Crystal; Space group; Case; Method; Conduction-band effective mass [m₀]
C9H10N4O2S; #2; -; ML-r2SCAN+rVV10; 6.3
Ra2CaSnTe4; #10; -; ML-r2SCAN+rVV10; 0.37
K6Zn2InSi8HgP5; #1; carriers: electrons; ML-HSE06 with spin-orbit coupling where it matters, over all directions; 0.43
BeGa2O4·2H2O; #15; -; ML-r2SCAN+U+rVV10; 0.42
Nd3CuSnTe7; #173; -; ML-r2SCAN+rVV10, without spin-orbit coupling, over all directions; 0.52
CoInAlS4; #122; -; ML-r2SCAN; 3.9
Ba2Cu2SeOF2; #99; -; ML-r2SCAN; 0.42
Cu3MgGaGeO6; #5; -; ML-r2SCAN; 0.52
Hf2TiO6; C2/m; -; ML-r2SCAN+rVV10; 3.0
Al4Cd2TeAuI17; #143; -; ML-r2SCAN+rVV10; 3.3
KPbScBr6; #163; -; ML-r2SCAN+rVV10; 17.2
Sr2BiNpO6; #14; -; ML-r2SCAN; 13.5
Ba2TiTeO6; #166; -; ML-r2SCAN+U; 1.54
Ge3As2P; #12; -; ML-r2SCAN+rVV10; 0.30
Ca2Cr2Ti4O13; #12; -; ML-r2SCAN+U; 4.2
Cs2LiBiCl6; P-1; -; ML-r2SCAN+rVV10; 0.89
Mg12Mn4Sn2Pd3O24; Pmn21; -; ML-r2SCAN+U; 1.29
SrLaVO5; #14; -; ML-r2SCAN; 7.6
CrMoAsO6; #163; -; ML-r2SCAN+U; 1.84
KSc3Cr2O8(OH)6; #166; -; ML-r2SCAN; 8.6
SmSb3Se6; P21/m; -; ML-r2SCAN; 0.41
RbSc(BH4)4; #63; -; ML-r2SCAN; 3.5
CdAtF; #129; -; ML-r2SCAN+rVV10; 0.201
PbNbF6; #2; -; ML-r2SCAN; 8.5
Rb6Th3Np2Pb2S14; R-3m; -; ML-r2SCAN+rVV10; 7.3
Hf2Ge8Te7H10O8; #2; -; ML-r2SCAN+rVV10; 0.61
TiMnCoGe; #216; -; ML-r2SCAN; 2.28
Mg10ZnO10(OH)F; #2; -; ML-r2SCAN+rVV10; 0.45
C8H2O4Cl4; P21/c; -; ML-r2SCAN+rVV10; 4.3
Ba2Bi2Te5; #12; carriers: electrons; ML-HSE06 with spin-orbit coupling where it matters, over all directions; 0.243
Tb3YN6; P-1; -; ML-r2SCAN; 0.81
C13H17NO3; #2; -; ML-r2SCAN; 7.6